{"compound": "Rh2SbP", "space_group": "P21/c", "method": "ML-HSE06 hybrid DFT", "predicted band gap [eV]": 0.00}
{"compound": "TlNiVO4·6H2O", "space_group": "#31", "method": "ML-HSE06 hybrid DFT", "predicted band gap [eV]": 4.45}
{"compound": "Si30PN7F24", "space_group": "#2", "method": "ML-HSE06 hybrid DFT", "predicted band gap [eV]": 1.51}
{"compound": "Ba6Sr3CaGe4N12", "space_group": "P1", "method": "ML-HSE06 hybrid DFT", "predicted band gap [eV]": 2.66}
{"compound": "Sr16CaCd7P16", "space_group": "#1", "method": "ML-HSEsol", "predicted band gap [eV]": 1.63}
{"compound": "SbSe2", "space_group": "#8", "method": "ML-HSE06 hybrid DFT", "predicted band gap [eV]": 1.17}
{"compound": "LaNb7O12", "space_group": "P-4", "method": "ML-DD-r²SCANH with spin-orbit coupling", "predicted band gap [eV]": 1.05}
{"compound": "NaVO3", "space_group": "Cmcm", "method": "ML-HSE06 hybrid DFT", "predicted band gap [eV]": 4.59}